Estimates, from a fitted model

For each compound: ML-estimated stiffness coefficient C12 [GPa]; ML-estimated shear modulus [gigapascals]; ML-estimated Young's modulus [GPa]; ML-estimated room-temperature thermal conductivity [W/(cm K)]; ML-estimated coefficient of linear thermal expansion [10⁻⁶/K]
Ti$_{2}$MnSi = 97 80 215 0.144 10.2
HfVIr3 = 195 130 329 0.144 7.6
cesium sodium bismuth bromide (Cs2NaBiBr6) = 10.6 9 22.0 0.00309 33.7
Y$_{2}$MgSi$_{2}$ = 45.0 63 149 0.157 11.6
KCl$_{0.25}$Br$_{0.75}$ = 6.5 8 20.1 0.0291 38.9
Ag$_{3}$Ba$_{4}$H$_{6}$I$_{5}$ = 19.3 13 33.4 0.0088 25.5
MnSi$_{2}$ = 71 120 291 0.103 11.0
Cr$_{0.85}$Ti$_{0.15}$ (Fm-3m, No. 225) = 132 100 259 0.339 8.5
K2LaBO4 = 39.3 26 66 0.0158 16.8
TiCo$_{1.773}$Rh$_{0.197}$ = 143 76 214 0.119 11.1
TlNiHg$_{2}$F$_{7}$ = 45.2 21 54 0.0076 19.9
HfO$_{0.8736}$S$_{0.0364}$ = 132 110 276 0.071 8.0
Ba$_{3}$Ta$_{2}$Cd$_{0.8}$Ni$_{0.2}$O$_{9}$ = 100 70 181 0.0218 9.5
Mo3Sb6.11Te0.89 = 75 63 156 0.0365 10.8
BiS = 32.2 18 45.4 0.0094 16.2
Fe$_{0.3}$Li$_{0.7}$ = 21.6 12 28.6 0.210 30.2
CuCoFe = 130 60 161 0.69 13.2
Sr$_{0.2}$Tm$_{0.8}$Ni$_{2}$B$_{2}$C = 146 74 192 0.204 9.1
Mn$_{0.85}$Co$_{0.15}$Ga$_{2}$O$_{4}$ = 156 72 188 0.068 7.1
C$_{0.6}$Ni$_{0.4}$ = 170 90 232 0.268 9.7
Pt$_{0.43}$Al$_{0.57}$ = 122 80 218 0.66 9.9
CuHgRh$_{2}$Se$_{5}$ = 68 25 66 0.0133 9.9
SnCl4 = 4.18 4.6 11.8 0.0125 28.6
IrN (P-6m2, No. 187) = 243 140 346 0.71 5.3
Ta$_{3}$Si = 144 100 275 0.125 6.3
Eu$_{0.3}$Mg$_{0.7}$H$_{2}$ = 17.5 32 77 0.050 15.0
CrGaO$_{3}$ = 148 110 278 0.068 7.7
Mg$_{0.08}$Al$_{1.99}$Zn$_{0.222}$Fe$_{0.18}$Cu$_{0.518}$O$_{4}$ = 162 90 252 0.064 6.2
CsTlSO$_{4}$ = 15.7 10 24.7 0.0078 29.0
Te$_{3}$Hf$_{2}$ = 30.1 34 85 0.0451 11.6
Cs4Cu3Cl10 = 9.7 6.8 18.4 0.0062 31.0
Ba2TaFe0.3Sb0.7O6 (Pm-3m) = 95 62 158 0.0156 8.8